Rough figures, taken from calculations and perturbed at random.

For the binding energy for neutral pair from neutral constituents (isolated defects minus complex) of a complex of Zr-site Nb and Zr-site Si in monoclinic ZrO2, approximate HSE06 hybrid DFT yields 0.07 eV.
The approximate r2SCAN meta-GGA number for the binding energy for Mg_Zn[0] + v_In[2−] → (Mg_Zn–v_In)[2−] (isolated defects minus complex) of a complex of Zn-site Mg and a missing In atom in InGaZnO4 (#10, an ordered alloy) (remark: Mg_Zn–v_In(-2) can rearrange into a lower defect; Mg_Zn–v_In can rearrange into a lower defect) is about -0.10 eV.
For the CBO (La2O3 relative to CaMg2As2) for cubic lanthanum oxide (110) on CaMg2As2(0001), the approximate r2SCAN+rVV10 with HSE06 band edges value is 0.0 eV.
[approximate HSE06 (Ansatz, unrelaxed, k points: 2)] The segregation energy with respect to a bulk site for substitutional B on Si site 1 of plane 2, with 4 Si nearest neighbors, in sample 14 of an amorphous Ti0.50Si0.50 contact to Si is -0.9 eV.
For a complex of Hf-site Ga and Hf-site Ti in ordered Hf0.5Zr0.5O2 (#7, an ordered alloy), the approximate PBE0 triple acceptor level (2−/3−) above Ev is about 5.45 eV.
For the GaAs0.9375P0.0625/In0.25Al0.75P interface, (001) orientation, at the in-plane lattice constant of GaAs, approximate HSE06+SOC gives the CBO (In0.25Al0.75P relative to GaAs0.9375P0.0625) as -0.14 eV.
The approximate r2SCAN+rVV10 with HSE06 band edges value of the CBO (BiVO4 relative to GeSe) for monoclinic bismuth vanadate (010) on germanium selenide (001) is about -0.84 eV.
Q: What is the approximate r2SCAN+rVV10 with HSE06 band edges VBO (BaMg2Bi2 relative to Rb2Se) for BaMg2Bi2(0001) on rubidium selenide (111)? A: about 2.11 eV.
Question: For interfacial As-site Bi in the In0.5Al0.5As/In0.5Ga0.5As(001) heterostructure (1.44×10¹⁴ per cm²), what is the energy change on moving the impurity from the main interface site to the As site in the bulk of In0.5Ga0.5As in approximate HSE06 hybrid DFT? Answer: about 0.0 eV.
Using approximate r2SCAN meta-GGA, we find that the upper bound for the barrier height of long-range 3-D migration for Co migration by the vacancy mechanism in TiSi2 (Fddd, C54, on Ti's site, paired with a vacancy of Ti) (remark: The search reached its limit of time before it had tried every likely hop, so a lower path is likelier than usual) is about 4.13 eV.
At the approximate HSE06 hybrid DFT level, the transition level (0/2−) below Ec for a complex of O-site N and Hf-site Sc in ferroelectric orthorhombic HfO2 is about 3.46 eV.
We consider a complex of O-site N and Zr-site Sr in baddeleyite (ZrO2) (remark: N_O–Sr_Zr(0) has rearranged away from the named sites; the host may rearrange around N_O–Sr_Zr(0)), for which the approximate HSE06 hybrid DFT metastable donor level (+/0) above Ev is about 1.7 eV.
Result for a magnesium chloride/tungsten disulfide heterobilayer (remark: this method failed a lab check: barrier for holes), approximate r2SCAN+rVV10 with HSE06 band edges level, VBO (WS2 relative to MgCl2): 3.82 eV.
In the approximate HSE06 hybrid DFT description of B substituting for Al or Ga at the AlAs/GaAs(001) interface (1.56×10¹⁴ per cm²), the energy change on moving the impurity from the main interface site to the Ga site in the bulk of GaAs is -0.02 eV.
We report the approximate r2SCAN+rVV10 with HSE06 band edges CBO (Cu2HgSiSe4 relative to Mg2Ge) for Cu2HgSiSe4(010) on magnesium germanide (111) as about -0.94 eV.
